Machine-learning estimates, not calculations

ML-HSE06 gives the F_i defect adjacent to La occupying one Hf site in m-HfO2 an energy released by the reaction La_Hf(0) + F_i(0) → La_Hf–F_i(0) of 1.79 eV.

ML-predicted HSE06 predicts that Li on the B sublattice directly beside Sn substituting for B in BN (F-43m) has a binding energy for E_F pinned at the conduction band's bottom of 0.55 eV.

estimated HSE06 predicts that one Mn atom in place of a host Ge atom next to substitutional Sr on the Ge site in tetragonal GeO2 has a reaction energy gain for Mn_Ge(-1) + Sr_Ge(-2) → Mn_Ge–Sr_Ge(-3) of -0.67 eV.

surrogate HSE06 gives substitutional As on the O sublattice paired with a Mg atom occupying a Sn site in rutile SnO2 (P42/mnm) a binding energy of the complex formed via As_O(0) + Mg_Sn(-2) → As_O–Mg_Sn(-2) of 0.51 eV.

ML-predicted HSE06 predicts that the first-neighbour pair formed by substitutional Re on the Ga site and an extra O atom between lattice sites in monoclinic Ga2O3 has a binding energy (positive if they attract) (Re_Ga(+3) + O_i(0) → Re_Ga–O_i(+3)) of 0.38 eV.

estimated HSE06 gives one Nb atom in place of a host Al atom and an interstitial Co atom side by side in wurtzite AlN a binding energy (attraction positive) for Nb_Al(-1) + Co_i(-1) → Nb_Al–Co_i(-2) of 1.36 eV.

ML-HSE06 gives a nearest-neighbor pair of a N atom at an interstitial site and Sn substituting for Si in 4H-SiC (P63mc) an energy lowering upon pairing, Sn_Si(0) + N_i(+1) → Sn_Si–N_i(+1) of -0.09 eV.

estimated HSE06 gives substitutional Fe on the Al site directly beside As on the O sublattice in α-Al2O3 (R-3c) a binding energy for all-neutral constituents of 1.25 eV.

ML-predicted HSE06 predicts that a complex of the As-on-O substitution and the Ge-on-Si substitution at nearest-neighbour separation in α-quartz SiO2 has a binding energy (positive if they attract) (As_O(-1) + Ge_Si(0) → As_O–Ge_Si(-1)) of 0.92 eV.

ML-predicted HSE gives a defect pair of a vanadium interstitial defect and a substitutional Mo dopant in c-Si an E_bind (neutral defects, isolated defects minus complex) of 1.02 eV.

surrogate HSE06 gives the nearest-neighbour configuration of substitutional Mo on the In site and W substituting for In in bixbyite In2O3 a binding energy when E_F lies at mid-gap of -2.19 eV.

ML-HSE06 predicts that the Re_C-Sn_C pair in diamond has a complex binding energy, Re_C(0) + Sn_C(0) → Re_C–Sn_C(0) of 0.17 eV.

ML-estimated HSE06 gives a complex of a Ba_Zr substitution and tin at a zirconium site in monoclinic ZrO2 a neutral binding energy of 0.69 eV.

surrogate HSE06 gives Al on Zr's site next to a vacancy of Zr in HfZrO4 (Pc) (an ordered alloy) a binding energy (Fermi level at mid-gap) of 0.06 eV.

estimated HSE06 gives the Ca_Si-Cd_Si complex in sinoite (Si2N2O) a stabilization energy of the pair in Ca_Si(+1) + Cd_Si(0) → Ca_Si–Cd_Si(+1) of 1.35 eV.

ML-estimated HSE06 gives the N-on-O substitution directly beside one Be atom in place of a host Y atom in bixbyite Y2O3 an association energy for Be_Y(-1) + N_O(+4) → Be_Y–N_O(+3) of 3.41 eV.

estimated HSE06 predicts that an interstitial Ni atom immediately neighbouring one F atom in an interstitial position in wurtzite GaN (P63mc) has a fixed-charge binding energy (q = -1) of 0.43 eV.

surrogate HSE06 gives Fe substituting for W paired with Y substituting for W in bulk 2H-WS2 an energy released by the reaction Fe_W(0) + Y_W(-1) → Fe_W–Y_W(-1) of 0.21 eV.

estimated HSE06 predicts that a complex of Li replacing a Si atom and a missing Si atom in beta-Si3N4 has a binding energy associated with Li_Si(-2) + v_Si(-2) → Li_Si–v_Si(-4) of -0.71 eV.